Estimated by a model fitted to DFT

formula & space group & system & functional & remark & result \\
\hline
germanium & - & Al substituting for Ge next to substitutional Zn on the Ge sublattice & ML-HSE06 & shallow levels aren't counted & transition level above valence band (-1/-2) 0.28 eV \\
BN & F-43m & nearest-neighbour configuration of Ga at a site normally held by N and an empty B lattice site & estimated HSE06 & - & charge-conserving binding energy for Ga_N(+3) + v_B(+1) → Ga_N–v_B(+4) 7.65 eV \\
CdTe & F-43m & B interstitial, q = -1, zinc-blende & ML-estimated r2SCAN & - & long-range migration barrier 0.77 eV \\
rutile SnO2 & P42/mnm & Te at a site normally held by O and the Si_Sn substitutional defect side by side & surrogate HSE06 & - & binding energy (positive if they attract) (Fermi level at mid-gap) 0.94 eV \\
zinc-blende GaSb & - & lanthanum atom occupying a gallium site next to interstitial chlorine & ML-predicted HSE06 & - & binding energy in the neutral charge state 0.29 eV \\
zinc-blende ZnTe & - & C interstitial directly beside Nb occupying one Zn site & ML-estimated HSE06 & shallow levels aren't counted & (0/-1) level measured from the valence band maximum 1.11 eV \\
Sc2O3 & Ia-3 & C(O) diffusing via V(O) carrying total charge -2, bixbyite & ML-HSE06 & - & long-range migration barrier 3 eV \\
beta-Ga2O3 & C2/m & As_Ga-Na_Ga pair & ML-estimated HSE06 & shallow levels aren't counted & ε(+2/+1) referenced to the valence band edge 0.52 eV \\